# Predictions of a model fitted to DFT for known or invented materials

Formula & Space group & Method & Static relative permittivity \\
\hline
orthorhombic CaTi$_2$SnO$_6$ & Cmc2$_1$ & ML-r2SCAN+U and HSE06 & 26.2 \\
monoclinic MgZn$_{31}$O$_{16}$S$_{16}$ & C2 & ML-r2SCAN and HSE06 & 9.2 \\
Rb2SnAs2 & Ibam & ML-r2SCANh & 10.1 \\
TlRhF6 & R-3 & ML-r2SCAN & 7.3 \\
triclinic Ca$_5$ZnSiAs$_5$P$_5$ & P$\bar{1}$ & ML-r2SCAN & 15.5 \\
tetragonal Li$_2$SnSiS$_4$ & I$\bar{4}$2m & ML-r2SCAN & 37.6 \\
rhombohedral La$_2$Th$_2$UO$_{10}$ & R$\bar{3}$m & ML-r2SCAN+U and HSE06 & 20.6 \\
Wadsley–Roth Nb$_{12}$WO$_{33}$ & - & ML-r2SCAN & 43.8 \\
C16H12MnN8 & C2/c & ML-r2SCAN & 3.84 \\
monoclinic NaPbB$_5$O$_9$ & P2$_1$/c & ML-r2SCANh & 7.7 \\
orthorhombic Bi$_2$Te$_2$S & Pnma & ML-r2SCAN and r2SCAN+rVV10 & 81 \\
tetragonal La$_4$N$_2$O$_3$ & P4/nbm & ML-r2SCAN & 29.6 \\